A fitted model's guesses (not calculations):

Al, dilute-limit Ag incorporation | ML-r2SCAN | E_sol relative to the pure solute element 0.21 eV
Y3AlZnPt4 [Cm] | ML-r2SCAN | intraband plasma frequency 3.63 eV
Cu [P63/mmc], dilute-limit Zn incorporation | ML-r2SCAN | E_sol relative to the pure solute element -0.25 eV
LiSc2O3(OH) [Cm] | ML-r2SCAN+U | heat of formation -3.03 eV/atom